A fitted model's guesses for known or invented materials (not first-principles results).

[ML-r2SCAN+rVV10] triclinic B9H33C16S4N2 (space group P1, triclinic): elastic tensor component C66 = 8 GPa
[ML-r²SCAN] monoclinic La2S4O15 (space group P21/c, monoclinic): elastic tensor component C66 = 24 GPa
[ML-r²SCAN] orthorhombic Ti6V2Cr3Co5W2 (space group Cmcm, orthorhombic): elastic tensor component C66 = 80 GPa
[ML-r²SCAN] MnRh3Ti4 (space group P4/mmm): elastic tensor component C66 = 74 GPa
[ML-r²SCAN] orthorhombic Sm-Ti-Zn compound SmTiZn (space group Immm, orthorhombic): elastic tensor component C66 = 46 GPa
[ML-r²SCAN] orthorhombic ordered Zr0.5Hf0.5 (space group Pmma, orthorhombic): elastic tensor component C66 = 46 GPa
[ML-r²SCAN] Ti4ZnGa6Sn (space group P4/mmm): elastic tensor component C66 = 72 GPa
[ML-r²SCAN] orthorhombic Ac4Mg2Sc4In3Re3 (space group Pmn21, orthorhombic): elastic tensor component C66 = 34 GPa
[ML-r²SCAN] monoclinic Ti-W-Ir compound Ti5WIr6 (space group C2/m, monoclinic): elastic tensor component C66 = 131 GPa
[ML-r²SCAN] GaCo2In (space group P4/mmm): elastic tensor component C66 = 93 GPa
[ML-r²SCAN] orthorhombic Zr2Ti10Si3O30 (space group Pnma, orthorhombic): elastic tensor component C66 = 83 GPa
[ML-r²SCAN] orthorhombic Er-Pt-Pd compound ErPtPd (space group Pnma, orthorhombic): elastic tensor component C66 = 55 GPa
[ML-r2SCAN+rVV10] monoclinic CaBi3Sb7Se16 (space group C2/c, monoclinic): elastic tensor component C66 = 21 GPa
[ML-r²SCAN] CdZnS2 (space group Pna21): elastic tensor component C66 = 23 GPa
[ML-r2SCAN+U] triclinic Ba2Sb2O7 (space group P-1, triclinic): elastic tensor component C66 = 28 GPa
[ML-r²SCAN] monoclinic Y-Zr-Sc-Nb compound YZr2Sc11Nb2 (space group P2/m, monoclinic): elastic tensor component C66 = 34 GPa
[ML-r²SCAN] tetragonal ordered SrCu2Ge0.5Si1.5 (space group P-4m2, tetragonal): elastic tensor component C66 = 43 GPa
[ML-r2SCAN+rVV10] Ni24H16Br4Cu2FeN8 (space group P-1): elastic tensor component C66 = 32 GPa
[ML-r²SCAN] orthorhombic Sr2Zn2Ga2CoPt3 (space group Pmm2, orthorhombic): elastic tensor component C66 = 25 GPa
[ML-r2SCAN and HSE06] monoclinic EuAl3(InO3)4 (space group C2, monoclinic): elastic tensor component C66 = 88 GPa
[ML-r²SCAN] tetragonal Ga-Ta-Mn compound GaTa3Mn4 (space group P4/mmm, tetragonal): elastic tensor component C66 = 92 GPa
[ML-r²SCAN] Sc2Pt2Zn (space group C2/c): elastic tensor component C66 = 41 GPa
[ML-r²SCAN] orthorhombic Pu5Sb8TeS8 (space group Pmmm, orthorhombic): elastic tensor component C66 = 38 GPa
[ML-r²SCAN] orthorhombic Zr-Co-Bi compound Zr6CoBi (space group Amm2, orthorhombic): elastic tensor component C66 = 55 GPa
[ML-r2SCAN+rVV10] tetragonal Ca-Sn-Bi compound Ca8SnBi5 (space group P-42m, tetragonal): elastic tensor component C66 = 22 GPa
[ML-r²SCAN] Sr3InO2 (space group Pmmn): elastic tensor component C66 = 28 GPa
[ML-r²SCAN] monoclinic Gd-Sc compound Gd5Sc3 (space group Pm, monoclinic): elastic tensor component C66 = 28 GPa
[ML-r²SCAN] monoclinic Sr2GaGe3Pt2 (space group P2/m, monoclinic): elastic tensor component C66 = 32 GPa
[ML-r²SCAN] triclinic Ti-Ta-Nb-W compound Ti4Ta2Nb2W (space group P-1, triclinic): elastic tensor component C66 = 49 GPa
[ML-r2SCAN+rVV10] BaCaSnSb2 (space group Cmc21): elastic tensor component C66 = 20 GPa
[ML-r²SCAN] monoclinic SrCaGeO4 (space group P21/c, monoclinic): elastic tensor component C66 = 39 GPa
[ML-r2SCAN+rVV10] triclinic Ba11H12IN3O (space group P-1, triclinic): elastic tensor component C66 = 17 GPa